1. amorphous Ge46Si14Te13Se27: ML-r2SCAN+rVV10 (remark: a learned potential made the glass) density 4.66 g/cm^3
2. amorphous Sb–Te–Se–S (14 at.% Sb, 33 at.% Te, 22 at.% Se and 31 at.% S): ML-r2SCAN+rVV10 (remark: a learned potential made the glass) density 4.64 g/cm^3